formula & functional & remark & Young's modulus [GPa] \\
\hline
a-B₅₆Co₆Mo₃₄Si₄ & ML-r2SCAN meta-GGA & a learned potential made the glass; the modulus is about 15% above a fully relaxed glass's & 267 \\